Machine-learning estimates, not calculations

Q: What does ML-r2SCAN+rVV10 give for the Ti(0001)/Fe₃C(010) interface?
A: The ideal work of separation (W_sep) is 4.7 J/m².

Q: What does ML-r2SCAN+rVV10 give for Imma BaAg2(121) on P-6m2 WN(0001)?
A: The ideal work of separation (W_sep) is 2.8 J/m².

Q: What does ML-r2SCAN+rVV10 give for the ScGe₂(010)/LiZn(111) interface?
A: The ideal work of separation (W_sep) is 1.5 J/m².

Task: estimate the ML-r2SCAN+rVV10 result for P63/mmc MoSe2(0001) on I-42d CuGaSe2(101).
Answer: ideal work of separation (W_sep) 0.2 J/m²

Task: estimate the ML-r2SCAN+rVV10 result for the ZrMo₂(111)/InSb(111)B interface (remark: this method failed a lab check: work of separation).
Answer: ideal work of separation (W_sep) 3.3 J/m²

Q: What does ML-r2SCAN+rVV10 give for the ZrW₂(100)/ZnO(112̄0) interface (remark: this method failed a lab check: work of separation)?
A: The ideal work of separation (W_sep) is 3.1 J/m².

Task: estimate the ML-r2SCAN+rVV10 result for the YSi(111)/Nb₃Si₂(100) interface.
Answer: ideal work of separation (W_sep) 2.8 J/m²

Q: What does ML-r2SCAN+rVV10 give for R-3c LaCuO3(01-12) on P63/mmc Zr(0001)?
A: The ideal work of separation (W_sep) is 8.8 J/m².

Q: What does ML-r2SCAN+rVV10 give for the NiO(100)/MgGeP₂(001) interface?
A: The ideal work of separation (W_sep) is 0.7 J/m².

Task: estimate the ML-r2SCAN+rVV10 result for the DyH₂(111)/AuZn(110) interface.
Answer: ideal work of separation (W_sep) 2.1 J/m²

Q: What does ML-r2SCAN+rVV10 give for Fd-3m ZnGa2O4(100) on F-43m GaSb(100)?
A: The ideal work of separation (W_sep) is 1.5 J/m².

Q: What does ML-r2SCAN+rVV10 give for Fd-3m Pd13Te3(111) on R-3m Sb(0001)?
A: The ideal work of separation (W_sep) is 1.9 J/m².

Task: estimate the ML-r2SCAN+rVV10 result for the Tc(101̄0)/BeO(112̄0) interface (remark: this method failed a lab check: work of separation).
Answer: ideal work of separation (W_sep) 0.9 J/m²

Q: What does ML-r2SCAN+rVV10 give for Pnma Ir2Si(100) on I4/mcm Ta2Ni(101)?
A: The ideal work of separation (W_sep) is 6 J/m².

Task: estimate the ML-r2SCAN+rVV10 result for the Au(110)/NiAl(110) interface.
Answer: ideal work of separation (W_sep) 3.1 J/m²

Q: What does ML-r2SCAN+rVV10 give for the Al(110)/PtAl(110) interface?
A: The ideal work of separation (W_sep) is 3.3 J/m².